Output of a DFT surrogate for materials that may not exist (not calculations)

monoclinic Pu2 Se6 Tl2 U1 (space group C2/m, no. 12) by ML-r2SCAN+rVV10 → bulk modulus B0 32.8 GPa